Surrogate-model predictions

| crystal | symmetry | case | theory | result |
|---|---|---|---|---|
| θ-Al2O3 | C2/m | Ga on Al's site next to interstitial N | surrogate DFT-HSE06 | association energy ((Ga<sub>Al</sub>-N<sub>i</sub>)<sup>×</sup> formed from Ga<sub>Al</sub><sup>×</sup> + N<sub>i</sub><sup>×</sup>, energy cost of separating the pair) -0.09 eV |
| cubic Y2O3 | Ia-3 | Lu on Y's site next to a vacancy of O | ML-predicted DFT-HSE06 | association energy (n-type limit, E<sub>F</sub> = E<sub>c</sub>, energy cost of separating the pair) 0.08 eV |
| wurtzite AlN | P63mc | Fe on Al's site next to interstitial Li | ML-predicted DFT-HSE06 | association energy ((Fe<sub>Al</sub>-Li<sub>i</sub>)<sup>•</sup> formed from Fe<sub>Al</sub><sup>×</sup> + Li<sub>i</sub><sup>•</sup>, energy cost of separating the pair) 0.14 eV |
| cubic BAs | - | V<sub>B</sub>-S<sub>As</sub> | estimated DFT-HSE06 | association energy ((S<sub>As</sub>-V<sub>B</sub>)′′ formed from S<sub>As</sub><sup>•</sup> + V<sub>B</sub>′′′, energy cost of separating the pair) 2.64 eV |
| rutile GeO2 | P42/mnm | Ca on Ge's site next to P on Ge's site | ML-estimated DFT-HSE06 | association energy ((Ca<sub>Ge</sub>-P<sub>Ge</sub>)′ formed from Ca<sub>Ge</sub>′′ + P<sub>Ge</sub><sup>•</sup>, energy cost of separating the pair) 1.3 eV |
| 4H-SiC | - | Ti<sub>C</sub>-Te<sub>Si</sub> | estimated DFT-HSE06 | association energy ((Te<sub>Si</sub>-Ti<sub>C</sub>)<sup>•</sup> formed from Te<sub>Si</sub><sup>•</sup> + Ti<sub>C</sub><sup>×</sup>, energy cost of separating the pair) 1.22 eV |
| diamond cubic Si | Fd-3m | Ag<sub>Si</sub>-Ag<sub>Si</sub> | surrogate DFT-HSE06 | association energy ((Ag<sub>Si</sub>-Ag<sub>Si</sub>)′ formed from Ag<sub>Si</sub>′ + Ag<sub>Si</sub><sup>×</sup>, energy cost of separating the pair) 1.82 eV |
| monoclinic HfO<sub>2</sub> | P2<sub>1</sub>/c | N<sub>O</sub>-Mn<sub>Hf</sub> | surrogate DFT-HSE06 | association energy ((Mn<sub>Hf</sub>-N<sub>O</sub>)<sup>•••</sup> formed from Mn<sub>Hf</sub><sup>×</sup> + N<sub>O</sub><sup>•••</sup>, energy cost of separating the pair) 1.84 eV |